Machine-learning estimates, not calculations

compound; method; remark; work of separation W_sep [J/m2]
Al(111) on NiSi2(111) (fluorite structure); ML-estimated r2SCAN+rVV10; this method has passed no lab check, and failed one on pairs that react; 1.9
L12-ordered CuAu3(111)/D03-ordered Fe3Al(100) interface; ML-estimated r2SCAN+rVV10; -; 3.3